Estimates, from a fitted model

For each compound: ML-estimated highest zone-center phonon frequency [cm⁻¹]; ML-estimated bulk modulus B [gigapascals]; ML-estimated melting point [K]; ML-estimated atomic volume Ω [Å³]
BClO 1597, 10.4, 379, 18.66
Zr0.9Hf0.1C0.95 562, 224, 3579, 13.22
Tm2CuLa4O10 663, 131, 2211, 13.98
ZrCuS2 368, 75, 1442, 18.48
In0.11Al0.89N [No. 216] 775, 194, 2368, 10.99
Fe4B6O13 1194, 184, 1580, 9.02
Sb0.9Ge0.1S 318, 30.9, 843, 25.4
Al1.44Ga0.56O3 814, 217, 2062, 9.10
Ce5Ga4 199, 52, 1249, 26.6
Ti2Rh3Cl3O7 737, 64, 1289, 14.76
I2O7 910, 28.2, 465, 14.39
TmHCl [No. 129] 949, 42.1, 1247, 17.63
SiPdS4 574, 25.8, 998, 21.1
Sr3Te2O7 728, 46.6, 1436, 17.67
LaCl3O12 1217, 38.2, 535, 13.71
K2Li2Sb2H6O3F10 1850, 22.0, 558, 12.37
VAg(AsSe3)2 337, 30.1, 808, 23.5
GdY12 153, 41.1, 1587, 32.9
V2Ni2S2O13 1316, 67, 1055, 11.60
LaAs5O14 1003, 69, 1155, 13.51
sodium hexabromoplatinate 248, 15.6, 676, 28.7
GeZn2 188, 71, 789, 17.98
KAuN2 [No. 123] 1485, 25.5, 760, 19.81
Cl6Rb2Tl2 260, 18.0, 627, 32.2
Nd(TeLi)3 299, 31.4, 1319, 26.4
RbHf3AsCSe7 644, 33.9, 1335, 26.1
Rb3Bi2Cl9 [No. 62] 285, 15.6, 824, 31.7
CdS2MnSePb 282, 46.3, 1199, 24.2
CaDy2Al2O7 757, 185, 2066, 10.91
lutetium scandate 668, 178, 2445, 12.04
Se6Cl4O2 738, 12.0, 381, 25.8
YAl3Fe4O12 769, 209, 1743, 9.91